Estimates for ideal, clean interfaces

Crystal, Method, Remark, Work of separation W_sep [J/m^2]
Fm-3m Pd(110) on P213 RuSi(100), ML-r²SCAN+rVV10, this method failed a lab check: work of separation, 3.71
Cmcm TaB(010) on Pnma Nb2C(100), ML-r²SCAN+rVV10, -, 5.48